Estimates for ideal, clean interfaces

Cmce Ga (001)/Fm-3m Rh2P (111) junction; ML-estimated r2SCAN+rVV10; ideal work of separation 2.2 J m⁻²
Ibam Ba2ZnAs2 (110)/C2/c NdNbO4 (22-1) junction; ML-estimated r2SCAN+rVV10; ideal work of separation 0.73 J m⁻²
I4/mmm TiGa3 (112)/P-62m TaN (10-11) junction; ML-estimated r2SCAN+rVV10; ideal work of separation 2.89 J m⁻²
F-43m AlAs (100)/P43212 ZnP2 (001) junction; ML-estimated r2SCAN+rVV10; ideal work of separation 1.03 J m⁻²
Sc (0001)/NbSi2 (0001); ML-estimated r2SCAN+rVV10 (remark: this method has passed no lab check, and failed one on pairs that react); ideal work of separation 3.79 J m⁻²
P-6m2 WN (0001)/Ama2 Sr2GeSe4 (100) junction; ML-estimated r2SCAN+rVV10 (remark: this method failed a lab check: work of separation); ideal work of separation 1.31 J m⁻²
I-42d CuBS2 (110)/Pnma GeS (100) junction; ML-estimated r2SCAN+rVV10; ideal work of separation 0.38 J m⁻²
P63/mmc Tl (10-10)/Cmcm Pd3Te2 (021) junction; ML-estimated r2SCAN+rVV10; ideal work of separation 1.44 J m⁻²
P63/mmc Ti2InN (10-10)/P42/mnm SnO2 (100) junction; ML-estimated r2SCAN+rVV10 (remark: this method failed a lab check: work of separation); ideal work of separation 2.42 J m⁻²
Pm-3m KMgF3 (110)/Fd-3m ZnAl2O4 (110) junction; ML-estimated r2SCAN+rVV10; ideal work of separation 2.1 J m⁻²
P-31c Ti3O (0001)/R-3m PdCoO2 (0001) junction; ML-estimated r2SCAN+rVV10; ideal work of separation 7.8 J m⁻²
P4/mmm CuAu (101)/P4/mmm NbIr (101) junction; ML-estimated r2SCAN+rVV10; ideal work of separation 3.41 J m⁻²
R-3m Y2C (0001)/Fd-3m Bi2Ru2O7 (111) junction; ML-estimated r2SCAN+rVV10; ideal work of separation 5.47 J m⁻²
P63/mmc ZrNi3 (10-10)/P63/mmc Co (10-11) junction; ML-estimated r2SCAN+rVV10; ideal work of separation 4.49 J m⁻²
P63/mmc Mg (0001)/F-43m GaP (100) junction; ML-estimated r2SCAN+rVV10 (remark: this method failed a lab check: work of separation); ideal work of separation 1.61 J m⁻²
Pm-3m YbHg (100)/I4/mmm SrO2 (001) junction; ML-estimated r2SCAN+rVV10 (remark: this method failed a lab check: work of separation); ideal work of separation 7.38 J m⁻²
F-43m SiGe (110)/C2/m Sb2AsS2 (20-1) junction; ML-estimated r2SCAN+rVV10; ideal work of separation 0.82 J m⁻²
P-3m1 HfTe2 (0001)/R-3m KHoS2 (0001) junction; ML-estimated r2SCAN+rVV10 (remark: this method failed a lab check: work of separation); ideal work of separation 0.28 J m⁻²
Al (001)/graphite-type C (0001); ML-estimated r2SCAN+rVV10 (remark: this method failed its lab check); ideal work of separation 0.33 J m⁻²
R-3m B13C2 (0001)/P-6m2 WC (10-10) junction; ML-estimated r2SCAN+rVV10; ideal work of separation 4.37 J m⁻²
Pm-3m PdCu3(100) on F-43m TmNiSb(110); ML-estimated r2SCAN+rVV10 (remark: this method failed a lab check: work of separation); ideal work of separation 2.65 J m⁻²
Ta (110)/Ta2C (01−11); ML-estimated r2SCAN+rVV10 (remark: this method has passed no lab check, and failed one on pairs that react); ideal work of separation 4.5 J m⁻²
I4/mmm TiAl3(112) on P63/mmc Ru(10-10); ML-estimated r2SCAN+rVV10; ideal work of separation 4.79 J m⁻²
C2/m Ni3Sn4 (100)/R-3m Tl2O (0001) junction; ML-estimated r2SCAN+rVV10 (remark: this method failed a lab check: work of separation); ideal work of separation 1.09 J m⁻²
Cmcm YSi (111)/P-3m1 MgBe2N2 (10-11) junction; ML-estimated r2SCAN+rVV10 (remark: this method failed a lab check: work of separation); ideal work of separation 0.8 J m⁻²
Cmce KO (010)/F-43m CdSe (110) junction; ML-estimated r2SCAN+rVV10; ideal work of separation 0.36 J m⁻²
Fd-3m La2Sn2O7 (100)/Fm-3m HoN (100) junction; ML-estimated r2SCAN+rVV10; ideal work of separation 1.53 J m⁻²
P6422 TaSi2 (0001)/P63/mmc Cd (0001) junction; ML-estimated r2SCAN+rVV10; ideal work of separation 1.73 J m⁻²
I4/m CsAgO(110) on P-3m1 MgCl2(0001); ML-estimated r2SCAN+rVV10; ideal work of separation 0.22 J m⁻²
Pnma SrNbO3(010) on Fm-3m YN(100); ML-estimated r2SCAN+rVV10 (remark: this method failed a lab check: work of separation); ideal work of separation 1.88 J m⁻²
Pm-3m LaPb3 (100)/P-6m2 TaN (11-20) junction; ML-estimated r2SCAN+rVV10; ideal work of separation 2.62 J m⁻²
Fd-3m Ca2Ta2O7 (110)/Fm-3m Rb2TeCl6 (110) junction; ML-estimated r2SCAN+rVV10; ideal work of separation 0.5 J m⁻²